- Y2Nd2O (space group P4/mmm): ML-DFT-r2SCAN Young's modulus 94 GPa
- triclinic C6H14BrGdP10O7 (space group P-1): ML-r²SCAN+rVV10 Young's modulus 26.0 GPa